This document contains no calculations or measurements, only machine-learned estimates of what each named method would give. Some random noise has been added.

Method: estimated HSE06; property: pair binding energy (neutral charge states, negative if unbound); structure: Cu substituting for Hf directly beside Bi substituting for Hf in HfO2 (Pca21); value: about 4.1 eV.
Estimated binding energy (neutral pair relative to its separate neutral parts, positive if bound) for the 1NN complex of a single Cr interstitial with Cl substituting for Si in silicon (estimated HSE06): 2.2 eV.
Within estimated r2SCAN, the interface segregation energy (lowest-energy interface site minus semiconductor bulk site) for an interface between PtGe2 and Si(001) containing substitutional Se (remark: an idealized interface) comes to -2.4 eV.
For a pair of adjacent defects in zircon, ZrSiO4 comprising Cd substituting for Si and a single Ag atom replacing Si (remark: all defects neutral), the pairwise binding energy expected from estimated HSE06 is 0.9 eV.
The estimated HSE06 number for the pair binding energy (neutral charge states, negative if unbound) of a defect pair in α-Al2O3 with Na at an interstitial site next to an extra Cr atom between lattice sites is 0.7 eV.
Our estimated r2SCAN estimate of the relaxed film-substrate work of separation for the Cr(110)/α-cristobalite-type SiO2(101) junction incorporating Si at a coverage of 1/4 ML (remark: not checked against measurements) is about 0.0 J/m².
Checked the estimated r2SCAN interface segregation energy (referenced to the dopant inside the semiconductor, negative if the best interface site attracts it) for the Ni interstitial at the junction of Y3Si5 (AlB2 type with ordered vacancies) and SiGe(001) (remark: an idealized interface) and got -1.2 eV.
[estimated HSE06] The pair dissociation energy (energy needed to split the neutral pair into isolated neutral defects) for an extra Cu atom between lattice sites paired with one Zn atom in place of a host Zr atom at nearest-neighbour distance in ZrSiO4 (I41/amd) is about 5.8 eV.
The predicted dopant segregation energy (positive if the dopant prefers the semiconductor interior to every interface site) for the Hf interstitial at the boundary between Si(111) and a film of LaGe (remark: an idealized interface), using estimated r2SCAN, is -1.4 eV.
Within estimated r2SCAN+rVV10, the separation energy per unit area (after relaxation, impurity kept on the side that minimizes the energy) for baddeleyite-type HfO2(001) coated with Ag(111), with 1/4 ML of Ti at the boundary (remark: this method failed a lab check: a work of adhesion's change between two substrates) comes to 1.31 J/m².
